Formula	Space group	Case	Method	Work function [eV]
(211) Ru$_{3}$Si$_{4}$ surface	Pnma, #62	-	ML-r²SCAN	4.7
LuZrN2	P4/nmm	(101) surface	ML-r²SCAN	2.6
(11-3) Mg$_{2}$Y$_{7}$ surface	C2/m, #12	-	ML-r²SCAN	3.3
(11-20) Ta$_{5}$Ti$_{3}$Si$_{4}$ surface	R-3m, #166	-	ML-r²SCAN+rVV10	4.3